Estimated by a model fitted to DFT

cubic Mo(110) on an orthorhombic Hf3AlN(001) substrate | ML-estimated r2SCAN+rVV10 | work of separation per unit area 4.23 J m⁻²
trigonal Cs2PtC2(10-10) on an orthorhombic CdP2(110) substrate | ML-estimated r2SCAN+rVV10 | work of separation per unit area 0.62 J m⁻²